Approximate values: calculated results with some random noise added.

For Nb migration by the vacancy mechanism in TaC (Fm-3m, rock-salt, on Ta's site, paired with a vacancy of Ta), the highest solute-jump saddle-point energy E<sub>sp</sub> expected from approximate r2SCAN is 5.4 eV.
Based on approximate HSE06, the highest solute-jump saddle-point energy E<sub>sp</sub> for O migration by the vacancy mechanism in BN (F-43m, zinc-blende, on N's site, paired with a vacancy of N, charge +2) (remark: The guest and the vacancy have formal charges of one sign, so they may repel, and be kept together only by the definition) is estimated at about 5.86 eV.
According to approximate r2SCAN, the highest solute-jump saddle-point energy E<sub>sp</sub> for migration of the P<sub>Si</sub>–V<sub>Si</sub> pair in nickel disilicide (Fm-3m, fluorite-type) equals about 1.22 eV.
The approximate r2SCAN prediction for the highest solute-jump saddle-point energy E<sub>sp</sub> of migration of the Ga<sub>Ge</sub>–V<sub>Ge</sub> pair in germanium (Fd-3m, diamond-cubic, q=-2, unpaired electrons: 1) (remark: The final single points moved r2SCAN's barrier by -0.14 eV, so it depends on the k-points, or on which electronic state a run finds; At the lowest form or the saddle a carrier is only weakly bound, and spreads over much of the supercell; The program warned of excitonic_instability at the lowest form or on the highest hop, so an electronic state may not be the lowest) is 0.5 eV.
The predicted highest solute-jump saddle-point energy E<sub>sp</sub> for migration of the Re<sub>Ru</sub>–V<sub>Ru</sub> pair in ruthenium metal (P6<sub>3</sub>/mmc, hcp), using approximate r2SCAN, is 2.5 eV.
